Output of a DFT surrogate (not simulated directly)

Formula; Theory; Remark; Work of separation with slabs frozen at the interface geometry [J/m2]
amorphous HfO₂ covered by Au₃Pt; ML-r2SCAN; a learned potential made the glass; 0.8
amorphous ZrO₂ covered by Zr₃Mn, interfacial oxygen 7 nm⁻²; ML-r2SCAN; a learned potential made the glass; 3.4
amorphous Al₂O₃ covered by largely disordered MnMg, interfacial oxygen 2 nm⁻²; ML-r2SCAN; a learned potential made the glass; 2.7
Zr3In on amorphous ZrO2 with 4.5 O/nm² between them; ML-r2SCAN; a learned potential made the glass; 3.8
amorphous Al₂O₃ covered by W₃Mn; ML-r2SCAN; a learned potential made the glass; 2.5
BePt on amorphous SiO2; ML-r2SCAN; a learned potential made the glass; 1.2
amorphous ZrO₂ covered by Ag₃Mo, interfacial oxygen 4.5 nm⁻²; ML-r2SCAN; a learned potential made the glass; 2.5
amorphous ZrO₂ covered by crystalline Ti₃TaC₄, interfacial oxygen 7 nm⁻²; ML-r2SCAN; a learned potential made the glass; 3.2